Approximate values: calculated results with some random noise added.

Our approximate r²SCAN estimate of the activation energy for diffusion for gold-vacancy-assisted migration of gold-site aluminum in Au is 0.87 eV.
We report the approximate r²SCAN activation energy for diffusion for rhodium-vacancy-assisted migration of rhodium-site palladium in Rh as 3.62 eV.
Approximate r²SCAN predicts the activation energy for diffusion for cobalt-vacancy-assisted migration of cobalt-site niobium in Co (P63/mmc, hcp) to be about 2.9 eV.
The approximate r²SCAN activation energy for diffusion for tungsten-vacancy-assisted migration of tungsten-site tin in W is about 5.2 eV.
For molybdenum-vacancy-assisted migration of molybdenum-site zinc in Mo, the approximate r²SCAN activation energy for diffusion is 4.4 eV.
System: titanium-vacancy-assisted migration of titanium-site tungsten in Ti (P63/mmc, hcp); functional: approximate r²SCAN; activation energy for diffusion: 2.78 eV.
For Au migration by the vacancy mechanism in Co (P63/mmc, hcp, on Co's site, paired with a vacancy of Co), we find the approximate r²SCAN activation energy for diffusion to be 2.39 eV.
Note that the approximate r²SCAN activation energy for diffusion for titanium-vacancy-assisted migration of titanium-site magnesium in Ti (P63/mmc, hcp) is about 2.63 eV.
Within the approximate r²SCAN approximation, the activation energy for diffusion for rhodium-vacancy-assisted migration of rhodium-site titanium in Rh takes the value 3.4 eV.
The predicted activation energy for diffusion for Mg migration by the vacancy mechanism in Au (Fm-3m, fcc, on Au's site, paired with a vacancy of Au), using approximate r²SCAN, is about 1.15 eV.
For the activation energy for diffusion for tantalum-vacancy-assisted migration of tantalum-site zinc in Ta (Im-3m, bcc), the approximate r²SCAN value is 3.60 eV.
Estimated activation energy for diffusion for platinum-vacancy-assisted migration of platinum-site zirconium in Pt (approximate r²SCAN): 1.88 eV.
The approximate r²SCAN number for the activation energy for diffusion of Ta migration by the vacancy mechanism in Co (P63/mmc, hcp, on Co's site, paired with a vacancy of Co) is 2.8 eV.
Approximate r²SCAN activation energy for diffusion for nickel-vacancy-assisted migration of nickel-site germanium in Ni: 3.07 eV.
For reference, the approximate r²SCAN activation energy for diffusion for Al migration by the vacancy mechanism in Ta (Im-3m, bcc, on Ta's site, paired with a vacancy of Ta) is about 4.03 eV.
The short answer is that the approximate r²SCAN activation energy for diffusion for rhodium-vacancy-assisted migration of rhodium-site germanium in Rh is about 3.4 eV.
